These calculated values have been blurred a little, so none is exact

- β-Ga2O3, Mg-on-Ga substitution with C occupying one O site as its nearest neighbour: approximate HSE06 (remark: the host may rearrange around C_O–Mg_Ga(+1)) ε(+2/+1) − E_V 1.96 eV
- α-Al2O3, nearest-neighbour configuration of Zn at a site normally held by Al and Zr occupying one Al site: approximate HSE06 +2/+1 level below the conduction band minimum 7.65 eV
- 4H-SiC (space group P63mc), nearest-neighbour pair of F at an interstitial site and one F atom in an interstitial position: approximate HSE06 Fermi-level-dependent binding energy at the conduction band's bottom -0.65 eV
- 2H-AlN, B on Al's site next to Sc on Al's site: approximate HSE06 binding energy (positive if they attract) (between neutral defects) -0.17 eV
- diamond cubic Si, complex of Se replacing a Si atom and a Zn_Si substitution: approximate HSE06 (remark: at or just beyond a band edge in HSE06) depth of the 0/-1 level below the CBM 0.34 eV
- cubic Y2O3 (space group Ia-3), Ge_Y-Hf_Y pair: approximate HSE06 (remark: some electrons of Ge_Y(-2) may be the host's own) energy gain upon Ge_Y(-2) + Hf_Y(0) → Ge_Y–Hf_Y(-2) 0.9 eV
- baddeleyite-type HfO2, N on the O sublattice and Si at a site normally held by Hf side by side: approximate HSE06 (remark: N_O–Si_Hf(+5) can rearrange into a lower defect) complex binding energy for total charge +5 1.63 eV
- wurtzite GaN, complex of substitutional calcium on the gallium sublattice and tin on the gallium site: approximate HSE06 charge-conserving binding energy for Ca_Ga(-1) + Sn_Ga(+1) → Ca_Ga–Sn_Ga(0) 0.33 eV
- Hf0.5Zr0.5O2 in hafnia's polar orthorhombic form, with Hf and Zr in alternate (001) planes, N at a site normally held by O with the Ta-on-Hf substitution as its nearest neighbour: approximate HSE06 energy gain upon N_O(+1) + Ta_Hf(+1) → N_O–Ta_Hf(+2) 0.25 eV
- YOF (space group R-3m), Ca_Y–V_Y pair, q = -4, rhombohedral: approximate r2SCAN (remark: The guest and the vacancy have formal charges of one sign, so they may repel, and be kept together only by the definition) long-range migration barrier (within the (0 0 1) plane) 3.11 eV
- wurtzite ZnO, interstitial Mg atom with charge +2: approximate HSE06 migration energy (within the (0 0 1) plane) 0.78 eV
- monoclinic ZrO2 (space group P21/c), first-neighbour pair formed by a single Ti atom replacing Zr and La substituting for Zr: approximate HSE06 transition level above valence band (0/-1) 0.94 eV
- zinc-blende GaAs (space group F-43m), extra, interstitial H atom beside S on the As site: approximate HSE06 charge-neutral pair binding energy 1.86 eV
- zircon (ZrSiO4), interstitial H next to the Si vacancy: approximate HSE06 (remark: v_Si can rearrange into a lower defect) binding energy (positive if they attract) (Fermi level at mid-gap) 4.08 eV
- germanium, N on Ge's site next to interstitial O: approximate HSE06 E(0/-1) − E_VBM 0.62 eV
- α-quartz SiO2, interstitial Ge atoms in the +2 charge state: approximate r2SCAN diffusion barrier (along [0 0 1]) 0.38 eV